compound  space group  functional  remark  minimum lattice contribution to the thermal conductivity [W/(m·K)]
HfAs6Cu  P4/mmm  ML-r²SCAN  probably metallic, and in good metals electrons carry most of the heat  0.70